Output of a DFT surrogate for possibly hypothetical materials (not simulated directly)

Q: What does ML-r²SCAN give for MgZrInGa (Pmmm)?
A: The bare plasma frequency ωpl is 5.0 eV.

Task: estimate the ML-r²SCAN result for Ba2Si5P5 (P3).
Answer: bare plasma frequency ωpl 2.0 eV

Task: estimate the ML-r²SCAN result for V14WAl (Cmmm).
Answer: bare plasma frequency ωpl 3.8 eV

Q: What does ML-r²SCAN give for Y3Cu4Zn4 (Immm)?
A: The bare plasma frequency ωpl is 4.6 eV.

Task: estimate the ML-r²SCAN result for Ta2Mn3Si (P6_3/mmc).
Answer: bare plasma frequency ωpl 2.4 eV

Q: What does ML-r²SCAN give for Sc2GaAlC (P4/mmm)?
A: The bare plasma frequency ωpl is 2.4 eV.

Q: What does ML-r²SCAN give for Ti8InH3RuN3 (R-3m)?
A: The bare plasma frequency ωpl is 2.6 eV.

Task: estimate the ML-r²SCAN result for GaTiN (P3m1).
Answer: bare plasma frequency ωpl 4.7 eV

Task: estimate the ML-r²SCAN result for ReNbVSn (F-43m).
Answer: bare plasma frequency ωpl 1.4 eV

Q: What does ML-r²SCAN give for BaRuIn4 (Pmma)?
A: The bare plasma frequency ωpl is 3.3 eV.

Task: estimate the ML-r²SCAN result for Zr2Pt5Cd (Pbam).
Answer: bare plasma frequency ωpl 2.5 eV

Q: What does ML-r²SCAN give for W2Rh3Ni3 (Pm)?
A: The bare plasma frequency ωpl is 2.9 eV.

Q: What does ML-r²SCAN give for ScTiIrCo (R3m)?
A: The bare plasma frequency ωpl is 3.6 eV.

Task: estimate the ML-r²SCAN result for Sm3Zn4As4 (Immm).
Answer: r2SCAN plasma frequency 3.6 eV

Task: estimate the ML-r²SCAN result for CoNi2Ge2 (I4/mmm).
Answer: bare plasma frequency ωpl 4.3 eV

Q: What does ML-r²SCAN give for V12ZnMo9W2 (P31m)?
A: The bare plasma frequency ωpl is 4.5 eV.

Q: What does ML-r²SCAN give for Be4FeCuSnB (P3m1)?
A: The bare plasma frequency ωpl is 3.6 eV.

Q: What does ML-r²SCAN give for Ni6Ge3BMo4 (R3m)?
A: The bare plasma frequency ωpl is 2.0 eV.

Q: What does ML-r²SCAN give for Mn36CrGa21Fe2 (R3m)?
A: The bare plasma frequency ωpl is 1.9 eV.

Task: estimate the ML-r²SCAN result for CeFe2Al10 (Cmcm).
Answer: bare plasma frequency ωpl 1.7 eV

Q: What does ML-r²SCAN give for SiPd3PtRhAu3 (P-6m2)?
A: The bare plasma frequency ωpl is 4.4 eV.

Q: What does ML-r²SCAN give for LaScPd4Sn2 (P-6m2)?
A: The bare plasma frequency ωpl is 4.7 eV.

Task: estimate the ML-r²SCAN result for LaIrAl4Si2 (P4/mmm).
Answer: bare plasma frequency ωpl 3.5 eV

Q: What does ML-r²SCAN give for Zr3ScTi2Si12Pd4Rh4 (Immm)?
A: The bare plasma frequency ωpl is 2.1 eV.

Task: estimate the ML-r²SCAN result for Y4Si7Mo6Se (P2221).
Answer: bare plasma frequency ωpl 1.7 eV

Q: What does ML-r²SCAN give for CuGa4 (I4/mmm)?
A: The bare plasma frequency ωpl is 8.6 eV.

Task: estimate the ML-r²SCAN result for BaSrTa4BiAs3 (P4mm).
Answer: bare plasma frequency ωpl 3.0 eV

Q: What does ML-r²SCAN give for Ta8Rh (I4/mmm)?
A: The bare plasma frequency ωpl is 5.2 eV.

Q: What does ML-r²SCAN give for Pd2ZrIn (P6_3/mmc)?
A: The bare plasma frequency ωpl is 4.3 eV.

Q: What does ML-r²SCAN give for Ba3Be4Al5Co9 (I-43m)?
A: The bare plasma frequency ωpl is 1.8 eV.

Task: estimate the ML-r²SCAN result for CaNb4VN6 (P-3m1).
Answer: r2SCAN plasma frequency 2.8 eV

Task: estimate the ML-r²SCAN result for Ti8Co5CuAg3 (P4/mmm).
Answer: bare plasma frequency ωpl 3.1 eV